Estimates for ideal, clean interfaces

CuZn (110) on top of Li3PO4 (010) was studied in estimated r2SCAN+rVV10 (remark: this method failed a lab check: a work of adhesion's change between two substrates), where its work of separation equals 0.58 J/m².
Cc Cu2SiSe3(010) on R-3m KLaO2(0001) was studied in estimated r2SCAN+rVV10, where its work of separation equals 0.32 J/m².
Within estimated r2SCAN+rVV10, CoAl(110) on LiNbO3(11−20) (lithium niobate structure) (remark: this method failed a lab check: a work of adhesion's change between two substrates) is found to have a work of separation of 1.38 J/m².
Within estimated r2SCAN+rVV10, Sn (100) on top of Y-terminated YB2 (0001) (remark: this method has passed no lab check, and failed one on pairs that react) is found to have a work of separation of 2.32 J/m².
monoclinic Ag2SiS3 (001) with an orthorhombic CrB (010) overlayer was studied in estimated r2SCAN+rVV10 (remark: this method failed a lab check: work of separation), where its work of separation equals 2.07 J/m².
Within estimated r2SCAN+rVV10, In (101) on top of NbB (111) (remark: this method has passed no lab check, and failed one on pairs that react) is found to have a work of separation of 2.33 J/m².
Within estimated r2SCAN+rVV10, cubic ZrIr3 (110) with a cubic ScPt (110) overlayer is found to have a work of separation of 4.35 J/m².
tetragonal Mn2Au (001) with a tetragonal ZrAl3 (101) overlayer was studied in estimated r2SCAN+rVV10, where its work of separation equals 3.12 J/m².